# Output of a DFT surrogate (not calculations)

ML-HSE06 hybrid DFT run on B2Ba2O10TeZn2 (Cmce) finished: estimated VBM–CBM gap = 4.5 eV
ML-r²SCAN+rVV10 run on C16H20S2 (C2221), temperature: 300 finished: lattice contribution to the thermal conductivity at 300 K (directional average, single isotope per element, r2SCAN + BTE) = 1.5 W/mK
ML-r²SCAN+rVV10 with HSE06 band edges run on P-3m1 Ac2O3(0001) on R-3m AgInO2(0001) finished: valence-band offset (Ac2O3 minus AgInO2) = -0.8 eV
ML-r2SCAN meta-GGA run on TaPd on a HfO2 substrate (remark: a learned potential made the glass) finished: unrelaxed work of separation = 2.4 J/m²
ML-r2SCAN meta-GGA run on La5Sr2V2 (Cmce) finished: ω_p = 1.6 eV
ML-r²SCAN+rVV10 run on Cmce BaSiN2(010) on Pnma LaGaO3(100) (remark: this method failed a lab check) finished: interface separation energy = 0.6 J/m²
ML-r2SCAN meta-GGA run on B solute in Ti at 900 K finished: ΔG_seg (bulk → GB) = -0.3 eV
ML-r2SCAN meta-GGA run on InLaNbSn2 (I-4m2) finished: ω_p = 2.6 eV